Machine-learning estimates, not calculations

estimated r²SCAN+rVV10 predicts that Im-3m Ta(100) on I-42d MgSiAs2(110) (remark: this method failed a lab check: work of separation) has a work of separation of 3.31 J/m².

estimated r²SCAN+rVV10 predicts that the YCrO3(110) [Pnma]/CaIn2P2(0001) [P63/mmc] interface has a work of separation of 1.25 J/m².

estimated r²SCAN+rVV10 gives the TbHg(110) [Pm-3m]/CaGe2O5(10-1) [P-1] interface (remark: this method failed a lab check: work of separation) a work of separation of 2.62 J/m².

estimated r²SCAN+rVV10 gives the Ag(110) [Fm-3m]/AcH2(111) [Fm-3m] interface a work of separation of 1.57 J/m².

estimated r²SCAN+rVV10 gives the RbTbSe2(10-11) [R-3m]/ZnO(10-10) [P63mc] interface a work of separation of 0.59 J/m².

estimated r²SCAN+rVV10 gives the NbP(001) [I41md]/HfSi(110) [Pnma] interface a work of separation of 3.46 J/m².

estimated r²SCAN+rVV10 gives the ZrMo2(110) [Fd-3m]/Sr3V2O8(01-12) [R-3m] interface (remark: this method failed a lab check: work of separation) a work of separation of 1.68 J/m².

estimated r²SCAN+rVV10 gives Ca(111) on TaN-ended TaN(0001) (ε-TaN structure) (remark: this method has passed no lab check, and failed one on pairs that react) a work of separation of 3.31 J/m².

estimated r²SCAN+rVV10 gives Pm-3m PdCu3(100) on Pca21 PtGeSe(010) (remark: this method failed a lab check: work of separation) a work of separation of 1.93 J/m².

estimated r²SCAN+rVV10 predicts that CuPd(110) on TaN-ended Ta2N(11−21) (ε-Fe2N structure) (remark: this method has passed no lab check, and failed one on pairs that react) has a work of separation of 3.94 J/m².

estimated r²SCAN+rVV10 gives R-3m RbTbSe2(10-14) on R3m RbIO3(11-20) a work of separation of 0.48 J/m².

estimated r²SCAN+rVV10 gives R-3m Ti8C5(0001) on I41md NbAs(101) a work of separation of 4.04 J/m².

estimated r²SCAN+rVV10 predicts that Fm-3m VN(100) on Fd-3m MgSc2S4(100) (remark: this method failed a lab check: work of separation) has a work of separation of 0.74 J/m².

estimated r²SCAN+rVV10 gives the BaZnOS(010) [Cmcm]/Ca4P2O(001) [I4/mmm] interface a work of separation of 0.39 J/m².

estimated r²SCAN+rVV10 predicts that the CrB(111) [Cmcm]/CdCN2(01-12) [R-3m] interface (remark: this method failed a lab check: work of separation) has a work of separation of 0.96 J/m².

estimated r²SCAN+rVV10 predicts that the PtSb(10-10) [P63/mmc]/PrScO3(100) [Pnma] interface (remark: this method failed a lab check: work of separation) has a work of separation of 0.98 J/m².